Crystal & Symmetry & Method & Resistivity–mean free path product (ρλ) [×10⁻¹⁶ Ω m²] \\
\hline
CaAl₂Si₂ & P6₃/mmc, no. 194 & ML-r2SCAN meta-GGA & 65 \\